These calculated values have been blurred a little, so none is exact

{"formula": "alpha-quartz silica", "sg": "P3₂21", "case": "Ge_Si-V_Si complex", "xc": "approximate DFT-HSE06", "remark": "Ge_Si–v_Si(-2) can rearrange into a lower defect; Ge_Si–v_Si(-2) may not be converged; Ge_Si–v_Si(-4) has rearranged away from the named sites; Ge_Si–v_Si(-4) may not be converged; Ge_Si–v_Si can rearrange into a lower defect", "(2-/4-) defect level above the top of the valence band [eV]": 5.31}
{"formula": "hafnium oxide", "sg": "Pca2₁", "case": "Ti_Hf-V_Hf complex", "xc": "approximate DFT-HSE06", "remark": "Ti_Hf–v_Hf(-4) may not be converged; Ti_Hf–v_Hf(-5) may not be converged; Ti_Hf–v_Hf can rearrange into a lower defect", "(4-/5-) defect level above the top of the valence band [eV]": 4.39}
{"formula": "HZO", "sg": "Pc", "case": "Y_Zr-Y_Zr complex, ordered alloy", "xc": "approximate DFT-HSE06", "remark": "the host may rearrange around Y_Zr–Y_Zr(+1)", "(+/0) defect level above the top of the valence band [eV]": 0.3}
{"formula": "aluminum nitride", "case": "V_N", "xc": "approximate DFT-HSE06", "remark": "at or just beyond a band edge in HSE06", "(2-/3-) defect level above the top of the valence band [eV]": 5.66}
{"formula": "alpha-alumina", "sg": "R3̄c", "case": "C_Al-Ga_Al complex", "xc": "approximate DFT-HSE06", "remark": "C_Al–Ga_Al(-4) has rearranged away from the named sites; the host may rearrange around C_Al–Ga_Al(-4); C_Al–Ga_Al(-4) may not be converged; C_Al–Ga_Al(-5) can rearrange into a lower defect; C_Al–Ga_Al(-5) has rearranged away from the named sites; the host may rearrange around C_Al–Ga_Al(-5); some electrons of C_Al–Ga_Al(-5) may be the host's own; C_Al–Ga_Al(-5) may not be converged", "(4-/5-) defect level above the top of the valence band [eV]": 8.1}
{"formula": "β-gallium oxide", "case": "In_Ga-Zn_Ga complex", "xc": "approximate DFT-HSE06", "acceptor ionization energy (0/-) [eV]": 0.87}
{"formula": "silicon", "case": "Ge_Si-V_Si complex", "xc": "approximate DFT-HSE06", "acceptor ionization energy (0/-) [eV]": 0.48}
{"formula": "monoclinic zirconia", "case": "Si_Zr-Ti_Zr complex", "xc": "approximate DFT-HSE06", "remark": "the host may rearrange around Si_Zr–Ti_Zr(+2); the host may rearrange around Si_Zr–Ti_Zr(+3)", "(3+/2+) defect level above the top of the valence band [eV]": 0.62}
{"formula": "gallium nitride", "case": "O_N-Si_Ga complex", "xc": "approximate DFT-HSE06", "(2+/0) defect level above the top of the valence band [eV]": 3.04}
{"formula": "h-boron nitride", "case": "Be_B-V_B complex", "xc": "approximate DFT-HSE06", "remark": "Be_B–v_B(-3) may not be converged; Be_B–v_B(-4) may not be converged; Be_B–v_B can rearrange into a lower defect", "(3-/4-) defect level above the top of the valence band [eV]": 4.84}
{"formula": "gallium arsenide", "case": "Ga_As-N_As complex", "xc": "approximate DFT-HSE06", "(+/0) defect level above the top of the valence band [eV]": -0.09}
{"formula": "A-lanthanum oxide", "case": "Hᵢ-Oᵢ complex", "xc": "approximate DFT-HSE06", "(2+/+) defect level above the top of the valence band [eV]": 1.01}
{"formula": "4H-SiC", "sg": "P63mc", "case": "F on C's site next to vanadium (V, which isn't a vacancy) on Si's site", "xc": "approximate DFT-HSE06", "remark": "F_C–vanadium_Si(+4) may not be converged", "(4+/3+) defect level above the top of the valence band [eV]": 0.27}
{"formula": "InGaZnO4", "sg": "P2/m", "case": "Zn on Ga's site next to a vacancy of Ga, an ordered alloy", "xc": "approximate DFT-HSE06", "remark": "Zn_Ga–v_Ga(-4) may not be converged", "(3-/4-) defect level above the top of the valence band [eV]": 2.2}